Surrogate-model predictions

Crystal & Functional & Remark & Result \\
\hline
RbHoSe$_{2}$(10$\bar{1}$4) [R$\bar{3}$m] deposited on CuGaS$_{2}$(101) [I$\bar{4}$2d] & ML-predicted r2SCAN+rVV10 & - & work of separation per unit area 0.6 J m⁻² \\
Nb$_{3}$S$_{4}$(10$\bar{1}$0) [P6$_{3}$/m] deposited on SrIn$_{2}$O$_{4}$(001) [Pnma] & ML-predicted r2SCAN+rVV10 & this method failed a lab check: work of separation & work of separation per unit area 2.1 J m⁻² \\
Pd(001)–Si-ended caesium chloride-type RuSi(111) interface & ML-predicted r2SCAN+rVV10 & this method has passed no lab check, and failed one on pairs that react & interface separation energy 4.29 J m⁻² \\
BaHBr(001) [P4/nmm] deposited on Si(100) [Fd$\bar{3}$m] & ML-predicted r2SCAN+rVV10 & - & work of separation per unit area 0.35 J m⁻² \\
Pb(001) on LaInO3(001) (orthorhombic perovskite structure) & ML-predicted r2SCAN+rVV10 & this method failed a lab check: a work of adhesion's change between two substrates & interface separation energy 0.6 J m⁻² \\
SrPd$_{5}$(11$\bar{2}$1) [P6/mmm] deposited on VIr$_{3}$(111) [Pm$\bar{3}$m] & ML-predicted r2SCAN+rVV10 & - & work of separation per unit area 3.66 J m⁻² \\
R-3m Ba3Nb2O8(01-12) on Imma MgB7(010) & ML-predicted r2SCAN+rVV10 & - & work of separation per unit area 1.6 J m⁻² \\
Ti$_{6}$O(0001) [P$\bar{3}$1c] deposited on AlPO$_{4}$(0001) [P3$_{1}$21] & ML-predicted r2SCAN+rVV10 & this method failed a lab check: work of separation & work of separation per unit area 2.44 J m⁻² \\